# Neural-network predictions (not first-principles results)

[ML-r²SCAN+rVV10 with HSE06 band edges] trigonal Ag₂BaS₂(0001)/orthorhombic BaTiO₃(100) heterojunction: valence band offset ΔE_v (positive if lower in BaTiO₃) = 1.92 eV
[an ML model of a learned potential] glassy Si₀.₈₅Mg₀.₁₅O₁.₅₄N₀.₂₁: ρ = 2.42 g/cm³
[ML-r²SCAN+rVV10] K3Bi2ScS6 [C2/m]: electron band mass = 0.72 m0
[ML-r²SCAN+rVV10] tetragonal Be₂CuBSe₂S₂ [No. 140], T = 300 K: lattice thermal conductivity κ_pure of isotopically pure material = 13.5 W/m-K